Neural-network predictions for known or invented materials

Within ML-r2SCAN meta-GGA, As$_2$CuGd in P4/nmm, No. 129 is found to have a ħω_p of 5.1 eV.

Within ML-r2SCAN+rVV10, from the Fermi surface, Si$_3$SnTe$_{11}$Y$_{15}$ in Pmm2, No. 25 is found to have a ⟨ħω_p⟩ of 3.1 eV.

Cu$_{16}$Li$_9$Si$_8$Y in Pmma, No. 51 was studied in ML-r2SCAN, from the Fermi surface, where its ⟨ħω_p⟩ equals 3.9 eV.

Within ML-r2SCAN meta-GGA, B$_6$BaRh$_{12}$ in R$\bar{3}$m, No. 166 is found to have a ħω_p of 3.1 eV.

AlLaNiPd in R3m, No. 160 was studied in ML-r2SCAN meta-GGA, where its ħω_p equals 4.8 eV.

Within ML-r2SCAN meta-GGA, Fe$_2$Pd$_6$Rh$_{24}$Ti in P3m1, No. 156 is found to have a ħω_p of 3.9 eV.

Ba$_3$Ge$_4$In$_4$ in Immm, No. 71 was studied in ML-r2SCAN meta-GGA, where its ħω_p equals 3.1 eV.

Bi$_2$Ca$_2$Pb in P6$_3$/mmc, No. 194 was studied in ML-r2SCAN+rVV10, where its ħω_p equals 2.2 eV.